Approximate values: calculated results with some random noise added.

When the InxGa1−xSb (x = 0.4375)–InSb heterointerface, coherently strained to (001)-oriented In0.6875Al0.3125Sb (remark: a layer has next to no gap) is treated with approximate HSE06+SOC, the conduction band step from the first layer to the second layer is about 0.4 eV.
Approximate HSE06+SOC conduction band step from the first layer to the second layer for the InAs1−xPx (x = 0.875)–InxGa1−xAs (x = 0.375) heterointerface, coherently strained to (001)-oriented InP: about -0.47 eV.
Next is In0.625Ga0.375Sb/AlSb on In0.625Ga0.375Sb(001), where approximate HSE06+SOC puts the conduction band step from the first layer to the second layer at about 0.5 eV.
The conduction band step from the first layer to the second layer that approximate dielectric-dependent hybrid+SOC assigns to the β-Ga2O3–β-Al0.25In0.5Ga1.25O3 heterointerface, coherently strained to (010)-oriented β-Al0.25In0.25Ga1.5O3 is about -0.24 eV.
With the approximate HSE06+SOC functional, the conduction band step from the first layer to the second layer for the InxAl1−xSb (x = 0.25)–InAs1−xPx (x = 0.0625) heterointerface, coherently strained to (001)-oriented AlSb works out to about -1.36 eV.
Density functional theory with approximate HSE06+SOC puts the conduction band step from the first layer to the second layer for the InxAl1−xAs (x = 0.9375)–GaAs1−xSbx (x = 0.75) heterointerface, coherently strained to (001)-oriented GaSb at 0.8 eV.
The short answer is that the approximate HSE06+SOC conduction band step from the first layer to the second layer for the AlxGa1−xN (x = 0.75)–AlxGa1−xN (x = 0.625) heterointerface, coherently strained to (0001)-oriented AlN is about -0.26 eV.
For a system consisting of the Hg0.5Zn0.3125Mg0.1875Te–Zn0.1875Cd0.0625Mg0.75Te heterointerface, coherently strained to (001)-oriented CdTe, the approximate HSE06+SOC conduction band step from the first layer to the second layer is about 0.9 eV.
Based on approximate dielectric-dependent hybrid+SOC, the conduction band step from the first layer to the second layer for the β-(AlxGa1−x)2O3 (x = 0.625)–β-(AlxGa1−x)2O3 (x = 0.375) heterointerface, coherently strained to (010)-oriented β-Ga2O3 is estimated at about -0.39 eV.
Here the conduction band step from the first layer to the second layer for the GaP–InxAl1−xP (x = 0.125) heterointerface, coherently strained to (110)-oriented GaP is given by approximate HSE06+SOC as about -0.61 eV.
With exchange and correlation described by approximate HSE06+SOC, the conduction band step from the first layer to the second layer for the MgSe–Zn0.6875Cd0.3125S0.25Te0.75 heterointerface, coherently strained to (110)-oriented MgSe is -0.29 eV.
For the conduction band step from the first layer to the second layer of the InAs–Hg0.3125Cd0.6875S0.375Se0.625 heterointerface, coherently strained to (110)-oriented InAs (remark: this method failed a lab check: barrier for electrons), approximate HSE06+SOC yields about 0.12 eV.
Entry for CdS0.25Se0.75/ZnS0.1875Te0.8125 on Cd0.5Mg0.5Se(110): approximate HSE06+SOC conduction band step from the first layer to the second layer = 0.94 eV.
This section concerns PbTiO3/K0.5Na0.5NbO3 on KNbO3(001) (remark: this method failed a lab check: barrier for electrons), whose conduction band step from the first layer to the second layer in approximate dielectric-dependent hybrid+SOC is -0.29 eV.
